The following values are all machine-learning estimates of the named functional's results, rather than calculations or measurements. Some random noise has been added.

Note that the ML-predicted HSE06 hybrid DFT complex binding energy (neutral defects, > 0 is attractive) for a substitutional indium dopant adjacent to a substitutional copper dopant in Si-I is about 0.9 eV.
Next is an extra Co atom between lattice sites attached to a monovacancy with three Mg substituted in its first shell in diamond cubic Si (Fd-3m) (remark: all defects neutral), where ML-predicted HSE06 hybrid DFT puts the interstitial-to-cluster binding energy at about 2.8 eV.
The value we adopt for the ML-predicted HSE06 hybrid DFT binding energy of the complex for neutral pair from neutral constituents (energy released on pairing) of a nearest-neighbor Co_i–Cu_i pair in Ge is 0.3 eV.
When Bi<sub>Ge</sub>-Cr<sub>i</sub> in α-Ge is treated with ML-predicted HSE06 hybrid DFT, the E<sub>b</sub> (positive if bound) for neutral pair from neutral constituents is about 0.5 eV.
ML-predicted HSE06 hybrid DFT | the Br–Zr complex (Br_Si–Zr_i) in zinc blende Si0.5Ge0.5 (ordered alloy structure) | association energy for neutral defects (positive means attraction) | 2.1 eV
The entry for a vacant site bordered by one Se in substitutional positions in diamond-cubic germanium with an extra Co atom between lattice sites attached records the ML-predicted HSE06 hybrid DFT sequential binding energy (energy with which the preformed neutral cluster holds one further neutral interstitial) as 3.4 eV.
The ML-predicted HSE06 hybrid DFT neutral-interstitial binding energy for α-germanium containing the Mn_i defect attached to the vacancy-dopant cluster Bi3V is about 1.6 eV.
The E_bind for neutral pair from neutral constituents (> 0 is attractive) that ML-predicted HSE06 hybrid DFT assigns to a nearest-neighbor Ga_Ge–Zn_i pair in zinc-blende Si0.5Ge0.5 (F-43m, compositionally ordered alloy) is about 1.8 eV.
The binding energy Eb (energy released on pairing) for neutral pair from neutral constituents that ML-predicted HSE06 hybrid DFT assigns to Be on Si's site next to Be on Si's site in diamond cubic Si (Fd-3m) is 0.95 eV.
The ML-predicted HSE06 hybrid DFT data give the Eb for neutral pair from neutral constituents (isolated defects minus complex) for the complex formed by H incorporated on the Ge sublattice and Cd incorporated on the Si sublattice in zinc-blende Si0.5Ge0.5 (atomically ordered alloy) as 1.98 eV.
The table lists the ML-predicted HSE06 hybrid DFT binding energy Eb (energy released on pairing) for neutral pair from neutral constituents for Co in an interstitial position complexed with In replacing Ge in zinc-blende Si0.5Ge0.5 (No. 216, ordered alloy structure) as about 1.0 eV.
Within the ML-predicted HSE06 hybrid DFT approximation, the association energy (positive if bound) for neutral defects for a nearest-neighbor H<sub>Si</sub>–Be<sub>Si</sub> pair in Si takes the value 1.61 eV.
